Values estimated by a neural network for real and hypothetical materials.

When amorphous As16Sb28Te47W9 is calculated with ML-r2SCAN with HSE06's shift (remark: a learned potential made the glass; this method failed a lab check), the estimated Tauc band gap is 0.7 eV.
We ran ML-r2SCAN with HSE06's shift on amorphous Te0.67Zr0.33O2 (remark: a learned potential made the glass; this method failed a lab check) and found that its estimated Tauc band gap is 3.7 eV.
When amorphous Ge88Bi12 oxide is calculated with ML-r2SCAN with HSE06's shift (remark: a learned potential made the glass; this method failed a lab check), the estimated Tauc band gap is 4.8 eV.
We ran ML-r2SCAN with HSE06's shift on amorphous Zr37Si29Ba24Ge10 oxide (remark: a learned potential made the glass; this method failed a lab check) and found that its estimated Tauc band gap is 5.6 eV.
We ran ML-r2SCAN with HSE06's shift on amorphous Ge23Si19Te58 (remark: a learned potential made the glass; this method failed a lab check) and found that its estimated Tauc band gap is 0.8 eV.
When amorphous Hf54Ta46 oxynitride with 50% N is calculated with ML-r2SCAN with HSE06's shift (remark: a learned potential made the glass; this method failed a lab check), the estimated Tauc band gap is 3.1 eV.
When amorphous Zr57Si24K19 oxide is calculated with ML-r2SCAN with HSE06's shift (remark: a learned potential made the glass; this method failed a lab check), the estimated Tauc band gap is 5.4 eV.
When amorphous Ga2O3-ZrO2-Al2O3 (32.8 mol% Ga2O3 and 13.1 mol% Al2O3, balance ZrO2) is calculated with ML-r2SCAN with HSE06's shift (remark: a learned potential made the glass; this method failed a lab check), the estimated Tauc band gap is 5.0 eV.
When amorphous Cu94Si6 oxide is calculated with ML-r2SCAN with HSE06's shift (remark: a learned potential made the glass; this method failed a lab check), the estimated Tauc band gap is 3.2 eV.
We ran ML-r2SCAN with HSE06's shift on amorphous Si0.6Ca0.3Al0.1OxNy (N/(N+O) = 0.23) (remark: a learned potential made the glass; this method failed a lab check) and found that its estimated Tauc band gap is 5.5 eV.
When amorphous As31Ge12Se57 is calculated with ML-r2SCAN with HSE06's shift (remark: a learned potential made the glass; this method failed a lab check), the estimated Tauc band gap is 1.6 eV.
When amorphous Al64Zr20Si16 oxide is calculated with ML-r2SCAN with HSE06's shift (remark: a learned potential made the glass; this method failed a lab check), the estimated Tauc band gap is 5.6 eV.